Estimates, from a fitted model

# ML-estimated elastic constant c44 [GPa]; ML-estimated thermal conductivity k [W/(m K)]
NbSi1.94C0.06 | 150, 23.6
Li0.18Ti0.82 | 47, 18.8
CuPd4 | 80, 73
Sm0.08Ho0.92VO4 | 48, 7.0
InAsS4 | 19, 2.06
H1.92Ga0.08 | 0.8, 2.44
Cs2SnCl5.1Br0.9 | 6.8, 0.64
RbBa2MgF7 | 22, 1.33
Al0.56Ge0.24Co6.32W0.88 | 140, 11.3
TaFe3 | 110, 21.3
SrMo(CO3)2 | 22, 3.60
VGaAu | 64, 3.80
V0.74Cr0.26 | 36, 36.8
AuNi3 | 90, 77
V5Ge2.96Si0.04 | 90, 5.2
LuPt2B2C | 63, 15.5